Predictions of a model fitted to DFT for possibly hypothetical materials

- Hf2O3Se in P4/nmm, (100) surface: ML-r²SCAN directionally averaged tensile surface stress 2.02 N/m
- Sr8TeMo3O20(111) surface in Pm-3m: ML-r²SCAN directionally averaged tensile surface stress 0.09 N/m
- MoAg3(111) surface in Pm-3m: ML-r²SCAN directionally averaged tensile surface stress 1.44 N/m
- TaZr4N5(105) surface in I4/mmm: ML-r²SCAN directionally averaged tensile surface stress 3.57 N/m
- CoP4O12(001) surface in P-1: ML-r²SCAN+U directionally averaged tensile surface stress 0.13 N/m
- MoRaO4(110) surface in I4_1/amd: ML-r²SCAN directionally averaged tensile surface stress 0.63 N/m
- MgY2Si2(111) surface in P4/mbm: ML-r²SCAN directionally averaged tensile surface stress 0.61 N/m
- Ru2SnP2 in I4/mmm, (101) surface: ML-r²SCAN directionally averaged tensile surface stress 1.01 N/m
- Cd4TeSe3(103) surface in I-42m: ML-r²SCAN directionally averaged tensile surface stress 0.26 N/m
- Zn2Cu3(010) surface in Fdd2: ML-r²SCAN directionally averaged tensile surface stress 1.80 N/m
- AuSbTe(110) surface in P2_13: ML-r²SCAN directionally averaged tensile surface stress 0.72 N/m
- RaV2O6 in C2221, (010) surface: ML-r²SCAN directionally averaged tensile surface stress 0.21 N/m
- ZrSi2P6(010) surface in Cmc2_1: ML-r²SCAN directionally averaged tensile surface stress 0.81 N/m
- TiRuPtIn in I-4m2, (001) surface: ML-r²SCAN directionally averaged tensile surface stress 0.89 N/m
- Nb2(VPt4)3 in C2/c, (001) surface: ML-r²SCAN directionally averaged tensile surface stress 2.59 N/m
- Ir5NiLa8(210) surface in I-4: ML-r²SCAN directionally averaged tensile surface stress 0.96 N/m